Values estimated by a neural network for materials that may not exist

Within ML-r2SCAN meta-GGA, YMgGaP₂ in P3m1, #156 (T/K = 300) is found to have an isotope-pure lattice thermal conductivity (LTC) of 5 W/m-K. The (331) surface of Rh2GaCu in Fm-3m was studied in ML-r2SCAN meta-GGA, where its work function φ equals 4.7 eV. Within ML-r²SCAN with HSE06 band edges, a Zn_Bi center in ZnBiPS in R3m, #160 (remark: further charges may be stable) is found to have a trap level Et − Ev (0/-1) of 0.0 eV. Within ML-r²SCAN+rVV10, HfTiGe₂AsTe in P4/nmm, #129 is found to have a shear modulus of 61 GPa. Within ML-r2SCAN meta-GGA, the MgLa/CdS (0001) metal-semiconductor junction is found to have an interfacial energy per unit area (γ_int) of -3.4 J/m². Sc3PdO in Cmcm was studied in ML-r2SCAN meta-GGA, where its bulk modulus B0 equals 116 GPa. Within ML-HSE06 hybrid DFT, a Sr₂Zn₂B₆O₁₃(001) slab in P1̄, #2 (from the bulk band edges) is found to have a VBM depth below vacuum of 7.5 eV. Within ML-r²SCAN with HSE06 band edges, the OsO₂/diamond (100) metal-semiconductor junction (remark: this method failed a lab check) is found to have an electron barrier height of 4.0 eV. CaMgPd₂ in P3m1, #156 was studied in ML-r2SCAN meta-GGA, where its shear modulus equals 25 GPa. Within an ML model of the study of adsorption in HSE06 (starting from r²SCAN's structures), a MnRh₅Al₄(101) slab in P4/mmm, #123 is found to have a HSE06 adsorption energy of H of -0.7 eV. Within ML-HSE06+SOC, the In₀.₁₂₅Al₀.₆₈₇₅Ga₀.₁₈₇₅N–ZnO heterointerface on In₀.₃₁₂₅Al₀.₆₈₇₅N(0001) (remark: this method failed a lab check) is found to have a conduction band lineup (second layer measured from the first layer) of -0.8 eV. Within an ML model of the study of adsorption in HSE06 (starting from r²SCAN+rVV10's structures), a W₂O₅(110) slab in I4̄, #82 is found to have a CO adsorption energy (HSE06) of -1.0 eV. A Te_K center in K₆CdP₂Te in R3̄m, #166 was studied in ML-HSE06 hybrid DFT (remark: further charges may be stable), where its trap level Et − Ev (+1/0) equals 0.8 eV. BaMg₂Ga₂ in I4/mmm, #139 was studied in ML-r2SCAN meta-GGA, where its bulk modulus B0 equals 41 GPa. Ni₂Pd₂Zn₃ in R3̄m, #166 was studied in ML-r2SCAN meta-GGA, where its plasma frequency equals 5.4 eV. the orthorhombic Sn₂S₃ (001)/orthorhombic Mg₂SiO₄ (010) heterojunction was studied in ML-r²SCAN+rVV10 with HSE06 band edges, where its valence band lineup (film measured from the substrate) equals 2.8 eV. Hg0.3125Mg0.6875S0.5625Te0.4375/Al0.6875Ga0.3125As0.25Sb0.75 on AlSb(110) was studied in ML-HSE06+SOC (remark: this method failed a lab check), where its valence band lineup (first layer measured from the second layer) equals -1.1 eV. amorphous 72.6SnO₂·16.6In₂O₃·10.8Ga₂O₃ was studied in ML-r²SCAN+rVV10 (remark: a learned potential made the glass), where its dens. equals 6.5 g cm⁻³. Na2SrF4 in Fd-3m was studied in ML-r²SCAN+rVV10, where its bulk modulus B0 equals 47 GPa. An Ag_S center in AgAuIn₂S₄ in I4̄2m, #121 (at the allowed chemical potentials that minimize its formation energy) was studied in ML-r²SCAN+rVV10 with HSE06 band edges (remark: further charges may be stable), where its formation energy for EF in the middle of the band gap equals 1.3 eV. a NaY(SeO₄)₂(102) slab in I4̄, #82 (from the bulk band edges) was studied in ML-r2SCAN meta-GGA, where its VBM depth below vacuum equals 8.1 eV. PTa₂Mn₆ in Cm, #8 was studied in ML-r2SCAN meta-GGA, where its predicted energy gap equals 0.0 eV. Within ML-r2SCAN meta-GGA, an isolated Ru solute atom in Ir in Fm3̄m, #225 is found to have an enthalpy of solution from the pure element of -0.2 eV. Within ML-r2SCAN meta-GGA, BaLa₄Cu₅O₁₂ in P4/m, #83 is found to have an effective mass of a hole (m*h) of 0.9 m₀. Pu2RhGa8 in P4/mmm was studied in ML-r2SCAN meta-GGA, where its bulk modulus B0 equals 86 GPa. Sc₁₀Ga₄NiRh in Pbam, #55 was studied in ML-r2SCAN meta-GGA, where its bulk modulus B0 equals 83 GPa. monolayer SnS on NbSe2 was studied in ML-r²SCAN+rVV10 with HSE06 band edges (remark: this method failed a lab check), where its electron barrier height equals 1.9 eV. LiYb3Pb3F22 in Cm was studied in ML-r²SCAN+rVV10 (remark: without LO-TO splitting), where its highest Γ-point phonon frequency equals 605 1/cm. Within ML-HSE06 hybrid DFT, Cs₅MgPaTeS₅ in C2/c, #15 is found to have a predicted energy gap of 2.6 eV. The (0001) surface of CsFe4Al7O17 in P63/mmc (from the bulk band edges) was studied in ML-r²SCAN+rVV10, where its VBM depth below vacuum equals 4.1 eV. Within ML-r2SCAN meta-GGA, Ca₂GeO₄ in P2₁/c, #14 is found to have a high-frequency dielectric constant ε∞ (r2SCAN) of 3.2. The (100) surface of FeGa(AsO4)2 in I-4m2 (from the bulk band edges) was studied in ML-HSE06 hybrid DFT, where its VBM depth below vacuum equals 9.4 eV.